Neural-network predictions for known or invented materials (not simulated directly).

bilayer TaSe2I2 by ML-r2SCAN+rVV10 (remark: this method failed a lab check) -> ideal work of separation 0.23 J/m^2
bilayer BiS2 by ML-r2SCAN+rVV10 (remark: this method failed a lab check) -> ideal work of separation 0.37 J/m^2